Predictions of a model fitted to DFT for possibly hypothetical materials (not first-principles results)

With ML-r2SCAN meta-GGA, we obtain for the (100) surface of Th4Ge3Se in I4/mmm a surface energy σ of 0.9 J/m2.
Calculations on tetragonal TiNbAs in I-42m with ML-r2SCAN meta-GGA yield a predicted band-gap energy of 0.0 eV.